Machine-learning estimates, not calculations

wurtzite ZnO (space group P63mc), interstitial Zn atom and the Ti-on-Zn substitution side by side
functional: ML-HSE06
charge-neutral pair binding energy: -0.06 eV

tetragonal SnO, P_Sn-Ta_Sn complex
functional: ML-HSE06
fixed-charge binding energy for P_Sn(+1) + Ta_Sn(+1) → P_Sn–Ta_Sn(+2): -0.01 eV

HfO2 (space group Pca21), complex of a N atom occupying an O site and Sc substituting for Hf
functional: ML-HSE06
association energy for N_O(+4) + Sc_Hf(-1) → N_O–Sc_Hf(+3): 1.38 eV

wurtzite AlN, Y_Al substitutional defect in the first coordination shell of the In_Al substitutional defect
functional: ML-HSE06
complex binding energy, In_Al(0) + Y_Al(+1) → In_Al–Y_Al(+1): -0.07 eV